Estimates, from a fitted model

Columns: ML-estimated coefficient of thermal conductivity [W/(m K)]; ML-estimated highest zone-center phonon frequency [cm-1]
Ba<sub>6</sub>Zn<sub>7</sub>Cl<sub>26</sub>: 0.85, 309
HfCoGe: 5.4, 292
LaKSe<sub>4</sub>: 1.12, 242
NaY<sub>0.99</sub>Er<sub>0.01</sub>F<sub>4</sub>: 4.68, 420
TbEu<sub>2</sub>Mg<sub>4</sub>Sb<sub>5</sub>: 1.94, 249
CdAs<sub>2</sub>N<sub>4</sub>: 9.0, 969
Sr<sub>4</sub>TiCr<sub>3</sub>Bi<sub>2</sub>O<sub>18</sub>: 1.34, 943
Ag<sub>3</sub>SiP<sub>7</sub>: 1.60, 557
Sm2Ag2FeS5: 0.85, 329
BaTe<sub>0.97</sub>Se<sub>0.03</sub>O<sub>4</sub>: 2.59, 822
Ag<sub>2</sub>GeO<sub>3</sub>: 1.15, 793
Rb<sub>0.92</sub>K<sub>0.08</sub>I: 1.34, 90.9
Tl<sub>2</sub>S<sub>3</sub>: 0.74, 386
KPb<sub>2</sub>I<sub>5</sub>: 0.363, 122
SrTe0.02Hf0.98O3: 4.38, 804
Ca<sub>4</sub>Br<sub>6</sub>O: 1.03, 369